Surrogate-model predictions

crystal & space group & system & method & result \\
\hline
Si-I & - & 1NN complex of Cu at an interstitial site with Be at an interstitial site & surrogate HSE06 & binding energy for E_F pinned at the valence band's top -0.48 eV \\
anatase TiO2 & - & Li_Ti substitutional defect and the S-on-O substitution side by side & estimated HSE06 & binding energy (positive if they attract) (Li_Ti(-3) + S_O(+2) → Li_Ti–S_O(-1)) 1.54 eV \\
4H-SiC & - & one Te atom in place of a host Si atom as a nearest neighbour of the Co_i defect & ML-estimated HSE06 & binding energy (positive if they attract) (between neutral defects) 0.77 eV \\
wurtzite GaN & P63mc & one P atom in place of a host Ga atom adjacent to the N_i defect & surrogate HSE06 & binding energy (positive if they attract) (P_Ga(0) + N_i(-1) → P_Ga–N_i(-1)) 2.53 eV \\
2H-WSe2 & P63/mmc & Al on W's site next to Zr on W's site & ML-HSE06 & reaction energy gain for Al_W(-1) + Zr_W(0) → Al_W–Zr_W(-1) 0.35 eV \\
theta-Al2O3 & - & substitutional Mn on the Al sublattice paired with a V_Al vacancy & ML-HSE06 & binding energy for Mn_Al(+1) + v_Al(-1) → Mn_Al–v_Al(0) 1.16 eV \\
monoclinic ZrO2 & - & 1NN complex of one In atom in place of a host Zr atom with the Mg-on-Zr substitution & ML-predicted HSE06 & binding energy in the neutral charge state 0.89 eV \\
hafnon, HfSiO4 & - & one Mg atom in place of a host Si atom with substitutional Be on the Si site as its nearest neighbour & ML-predicted HSE06 & association energy for Be_Si(-1) + Mg_Si(-1) → Be_Si–Mg_Si(-2) 0.83 eV \\